Estimates for ideal, clean interfaces

Within surrogate r2SCAN+rVV10, fcc Pd(110)/orthorhombic Nb2C(100) is found to have a separation work of 4.38 J/m².
Within surrogate r2SCAN+rVV10, C2/m TaSb2(10-1) on R-3m Sb2Te2Se(0001) (remark: this method failed a lab check: work of separation) is found to have a separation work of 0.3 J/m².